Learned estimates of DFT results for known or invented materials (not calculations)

Calculations on Ir on Hf's site in Hf3ZrS8 (R-3m) with ML-hybrid DFT (HSE06) (remark: further charges may be stable) yield a transition level below conduction band (+1/0) of 1.03 eV.